Approximate values from a learned model for materials that may not exist (not simulated directly).

Sr7Al6HfO18 (space group R-3)
functional: ML-r2SCAN
G: 51 GPa

Re3In on top of a-Al2O3
functional: ML-r2SCAN
remark: a learned potential made the glass; this method failed a lab check
metal gate effective work function: 4.22 eV

(Al2O3)0.415(SiO2)0.519(La2O3)0.067 glass
functional: ML-r2SCAN
remark: a learned potential made the glass
formation energy: -3.11 eV/atom

SrZrO3/Pb0.5Ca0.5ZrO3 on SrSnO3(001)
functional: an ML model of a dielectric-dependent hybrid + SOC
remark: this method failed a lab check
CBO (Ca0.5Pb0.5ZrO3 − SrZrO3): -0.05 eV

(SiO2)0.591(TeO2)0.333(P2O5)0.075 glass
functional: ML-r2SCAN+rVV10
remark: a learned potential made the glass
formation energy: -2.26 eV/atom

arsenene monolayer in contact with Ru(10-10)
functional: ML-r2SCAN+rVV10
unrelaxed work of separation W_sep: 3.56 J m-2

amorphous Zr40Ir30Al30 oxide
functional: ML-r2SCAN with HSE06's shift
remark: a learned potential made the glass; this method failed a lab check
predicted Tauc gap: 4.12 eV

InAs/In0.625Al0.0625Ga0.3125As on GaSb(110)
functional: ML-HSE06 + SOC
remark: this method failed a lab check
VBO (InAs − In0.625Al0.0625Ga0.3125As): -0.07 eV

CaFe9Cu8O21 (space group P63/mcm)
functional: ML-r2SCAN+U
G: 52 GPa

CsRbWF6 (space group P-31c)
functional: ML-r2SCAN+U
me*: 25.8 m_0

La3ZrC5 (space group P63/mcm), La and Zr on each other's sites, charge: 0
functional: ML-r2SCAN+rVV10
ΔE for site exchange of a nearby atom pair: 1.48 eV

AsON (101) surface (space group I212121)
functional: ML-r2SCAN
ionisation energy: 7.02 eV